{"formula": "film of ZnS(110) (F-43m) on KSmS2(10-14) (R-3m)", "xc": "ML-r2SCAN+rVV10 with HSE06 band edges", "remark": "4f levels left out", "valence band discontinuity ΔEv (positive if higher in ZnS) [eV]": 0.10}
{"formula": "film of AgAuF4(110) (I4/mcm) on CuBr3(010) (P21/c)", "xc": "ML-r2SCAN+rVV10 with HSE06 band edges", "valence band discontinuity ΔEv (positive if higher in AgAuF4) [eV]": -0.45}
{"formula": "film of InSe(0001) (R3m) on InTaO4(010) (P2/c)", "xc": "ML-r2SCAN+rVV10 with HSE06 band edges", "valence band discontinuity ΔEv (positive if higher in InSe) [eV]": 1.98}
{"formula": "film of CaI2(0001) (P-3m1) on KLuS2(10-14) (R-3m), lattice match 3", "xc": "ML-r2SCAN+rVV10 with HSE06 band edges", "valence band discontinuity ΔEv (positive if higher in CaI2) [eV]": -1.63}
{"formula": "film of K2Pt(110) (Fm-3m) on YN(100) (Fm-3m)", "xc": "ML-r2SCAN+rVV10 with HSE06 band edges", "valence band discontinuity ΔEv (positive if higher in K2Pt) [eV]": -0.47}
{"formula": "film of SrZrO3(010) (Pnma) on Cu2CdSnTe4(001) (I-42m)", "xc": "ML-r2SCAN+rVV10 with HSE06 band edges", "valence band discontinuity ΔEv (positive if higher in SrZrO3) [eV]": -2.26}
{"formula": "film of Ag3PS4(010) (Pmn21) on ZnTe(110) (F-43m)", "xc": "ML-r2SCAN+rVV10 with HSE06 band edges", "valence band discontinuity ΔEv (positive if higher in Ag3PS4) [eV]": -0.74}
{"formula": "Fm-3m LiCl(100) on C2/c Bi2Se3O10(100), fit 2", "xc": "ML-r2SCAN+rVV10 with HSE06 band edges", "valence band discontinuity ΔEv (positive if higher in LiCl) [eV]": 0.95}